Rough figures, taken from calculations and perturbed at random

We ran approximate r2SCAN on the H interstitial carrying total charge +1 in Y2O3 in Ia-3 (bixbyite) and found that its rate-limiting migration barrier (in all three dimensions) is 1.29 eV.
We ran approximate r2SCAN on interstitially diffusing Ar in charge state 0 in LiTaO3 (rhombohedral) and found that its migration barrier (in all three dimensions) is 2.49 eV.
We ran approximate r2SCAN on W in interstitial configuration in charge state +3 in zinc-blende ZnSe (unpaired electrons: 3) and found that its rate-limiting migration barrier (in all three dimensions) is 1.42 eV.
We ran approximate HSE06 on migration of interstitial Zn in BeO in P63mc (wurtzite, charge 0) and found that its long-range migration barrier (within the (0 0 1) plane) is 1.1 eV.
When diffusing Sb interstitials in charge state -1 in ZrSiO4 (zircon-type) is calculated with approximate HSE06, the diffusion barrier (along [0 0 1]) is 0.84 eV.
When diffusing Mo interstitials in the +2 charge state in zinc-blende GaAs (unpaired electrons: 2) is calculated with approximate HSE06 (remark: If the spin changes on the way, to 4 unpaired electrons, the barrier in r2SCAN could be as low as 1.17 eV; If the spin changes on the way, to 4 unpaired electrons, the barrier in HSE06 could be as low as 1.20 eV), the migration energy (in all three dimensions) is 1.39 eV.
We ran approximate HSE06 on the 0 state of Ni on interstitial sites in orthorhombic Si2N2O and found that its migration barrier (along [0 0 1]) is 0.6 eV.
When diffusing Mg interstitials in charge state +2 in Ge in Fd-3m (diamond-cubic) is calculated with approximate r2SCAN, the migration enthalpy (in all three dimensions) is 0.77 eV.
When the P_Si–V_Si complex in the +1 charge state in SiC (3C) is calculated with approximate r2SCAN (remark: In r2SCAN the search met a form with two or more host atoms on other elements' sites, 3.4 eV under the path's top; The program warned of excitonic_instability at the lowest form or on the highest hop, so an electronic state may not be the lowest; At the highest saddle the closed shell isn't the lowest electronic state; If the spin changes on the way, to 2 unpaired electrons, the barrier in r2SCAN could be as low as 5.68 eV; If the spin changes on the way, to 2 unpaired electrons, the barrier in HSE06 could be as low as 6.40 eV), the migration enthalpy (in all three dimensions) is 5.56 eV.
We ran approximate r2SCAN on the La interstitial with charge +3 in YF3 in Pnma (orthorhombic) (remark: In r2SCAN a form with the displaced host atom further from the guest, or the host further rearranged, lies up to 0.4 eV below the lowest compact form) and found that its migration barrier (within the (1 0 0) plane) is 1.42 eV.
When the Be_Ga–V_Ga complex [-4] in GaSb in F-43m (zinc-blende) is calculated with approximate r2SCAN (remark: The guest and the vacancy have formal charges of one sign, so they may repel, and be kept together only by the definition), the activation energy for migration (in all three dimensions) is 1.86 eV.
When vanadium migration by the interstitial mechanism in GeO2 in P42/mnm (rutile, charge +3, unpaired electrons: 2) is calculated with approximate HSE, the barrier to migration in the [0 0 1] direction is 0.88 eV.
When Sn interstitial in charge state +4 in InGaZnO4 in P2/m (ordered crystalline) is calculated with approximate r2SCAN (remark: In r2SCAN a form with the displaced host atom further from the guest, or the host further rearranged, lies up to 0.9 eV below the lowest compact form), the migration barrier (along [0 1 0]) is 1.4 eV.
When Sn_Hf + V_Hf complex [-4] in HfO2 in P21/c (monoclinic) is calculated with approximate HSE06, the rate-limiting migration barrier (along [0 0 1]) is 3.15 eV.
We ran approximate HSE06 on As in interstitial configuration in the -1 charge state in SnO in P4/nmm (tetragonal) and found that its migration barrier (within the (0 0 1) plane) is 0.92 eV.
When the +2 state of interstitial Ru in Sc2O3 in Ia-3 (bixbyite) is calculated with approximate r2SCAN (remark: At the highest saddle the closed shell isn't the lowest electronic state; If the spin changes on the way, to 2 unpaired electrons, the barrier in r2SCAN could be as low as 3.01 eV; If the spin changes on the way, to 2 unpaired electrons, the barrier in HSE06 could be as low as 3.08 eV), the hopping barrier for long-range diffusion (in all three dimensions) is 3.52 eV.